{"formula": "LaPd3 on ZnS (001)", "xc": "ML-r2SCAN with HSE06 band edges", "remark": "this method failed a lab check", "n-type SBH [eV]": 0.97}
{"formula": "Cr on AlGaN2 (000-1)", "xc": "ML-r2SCAN with HSE06 band edges", "remark": "this method failed a lab check", "n-type SBH [eV]": 1.51}
{"formula": "NbTe2 on O-terminated diamond (100)", "xc": "ML-r2SCAN with HSE06 band edges", "remark": "this method failed a lab check", "n-type SBH [eV]": 2.33}
{"formula": "YSn3 on 4H-SiC(000-1)", "xc": "ML-r2SCAN with HSE06 band edges", "remark": "this method failed a lab check", "n-type SBH [eV]": 2.32}
{"formula": "Ni2B on AlSb(001)", "xc": "ML-r2SCAN with HSE06 band edges", "remark": "this method failed a lab check", "n-type SBH [eV]": 1.00}
{"formula": "YNi on InGaAs2 (110)", "xc": "ML-r2SCAN with HSE06 band edges", "remark": "this method failed a lab check", "n-type SBH [eV]": -0.18}
{"formula": "PtIn2 on ZnO(000-1)", "xc": "ML-r2SCAN with HSE06 band edges", "remark": "this method failed a lab check", "n-type SBH [eV]": 0.52}
{"formula": "V3Sn on ZnO (0001)", "xc": "ML-r2SCAN with HSE06 band edges", "remark": "this method failed a lab check", "n-type SBH [eV]": -0.72}
{"formula": "YAg on O-terminated diamond (110)", "xc": "ML-r2SCAN with HSE06 band edges", "remark": "this method failed a lab check", "n-type SBH [eV]": 3.74}
{"formula": "VRh on Ga2AsP (110)", "xc": "ML-r2SCAN with HSE06 band edges", "remark": "this method failed a lab check", "n-type SBH [eV]": 1.02}
{"formula": "TiTe on ZnO (000-1)", "xc": "ML-r2SCAN with HSE06 band edges", "remark": "this method failed a lab check", "n-type SBH [eV]": 0.04}
{"formula": "NbPt2 on N-terminated diamond(110)", "xc": "ML-r2SCAN with HSE06 band edges", "remark": "this method failed a lab check", "n-type SBH [eV]": 2.61}
{"formula": "NiZn on GaSb(001)", "xc": "ML-r2SCAN with HSE06 band edges", "remark": "this method failed a lab check", "n-type SBH [eV]": 0.33}
{"formula": "Rh2P on α-Ga2O3(0001)", "xc": "ML-r2SCAN with HSE06 band edges", "remark": "this method failed a lab check", "n-type SBH [eV]": 1.66}
{"formula": "LuB2 on AlGaN2 (10-10)", "xc": "ML-r2SCAN with HSE06 band edges", "remark": "this method failed a lab check", "n-type SBH [eV]": 1.70}
{"formula": "Fe5Si3 on 4H-SiC (000-1)", "xc": "ML-r2SCAN with HSE06 band edges", "remark": "this method failed a lab check", "n-type SBH [eV]": 1.36}
{"formula": "ScCo on Si (100), with interfacial B", "xc": "ML-r2SCAN with HSE06 band edges", "remark": "this method failed a lab check", "n-type SBH [eV]": 0.22}
{"formula": "Er5Si3 on diamond(110)", "xc": "ML-r2SCAN with HSE06 band edges", "remark": "this method failed a lab check; 4f levels left out", "n-type SBH [eV]": 4.21}
{"formula": "Ca2In on AlAs(001)", "xc": "ML-r2SCAN with HSE06 band edges", "remark": "this method failed a lab check", "n-type SBH [eV]": 0.44}
{"formula": "VNi2Ga on CdTe (001)", "xc": "ML-r2SCAN with HSE06 band edges", "remark": "this method failed a lab check", "n-type SBH [eV]": 0.33}
{"formula": "PtBi2 on AlGaN2 (0001)", "xc": "ML-r2SCAN with HSE06 band edges", "remark": "this method failed a lab check", "n-type SBH [eV]": 1.48}
{"formula": "C49-TiSi2 on AlN (10-10)", "xc": "ML-r2SCAN with HSE06 band edges", "remark": "this method failed a lab check", "n-type SBH [eV]": 2.31}
{"formula": "NbB on GaN (0001)", "xc": "ML-r2SCAN with HSE06 band edges", "remark": "this method failed a lab check", "n-type SBH [eV]": 1.01}
{"formula": "PdTe on GaN(10-10)", "xc": "ML-r2SCAN with HSE06 band edges", "remark": "this method failed a lab check", "n-type SBH [eV]": 1.40}